Estimates, from a fitted model

For each compound: ML-estimated elastic stiffness constant C12 [gigapascals]; ML-estimated modulus of elasticity [GPa]; ML-estimated thermal conductivity [W/(m K)]
CrMnNi, 90, 185, 15
Au$_{0.25}$Ca$_{0.75}$In$_{0.91}$, 33.4, 63, 24
P4/nmm Dy3Si4Ni29B10, 140, 229, 14
Be$_2$Si$_{0.99}$Ge$_{0.01}$O$_4$, 148, 259, 18
tetragonal ordered Sn$_{0.5}$Si$_{0.5}$O$_2$ (I4$_1$/amd, no. 141), 67, 245, 16
BaPt(BO$_3$)$_2$, 74, 97, 4.6
Mn$_{2.43}$Fe$_{0.47}$Ca$_{0.12}$Ga$_{0.2}$Al$_{1.78}$Si$_3$O$_{12}$, 111, 232, 4.0
Y$_{0.8}$Sc$_{0.2}$, 30.1, 64, 12
Zr$_{0.7}$Sc$_{0.3}$, 60, 92, 15
Sn8Fe4Sm, 34.0, 124, 6.7
K2CoS2, 18.8, 31.8, 2.0
MoC (molybdenum monocarbide), 225, 546, 130
NbTiMo, 133, 152, 28
Li$_2$AgLaBr$_6$, 19.5, 25.9, 0.42
Pr$_{0.68}$Tb$_{0.32}$, 24.2, 42.4, 8
Bi$_3$Mo$_5$, 82, 131, 10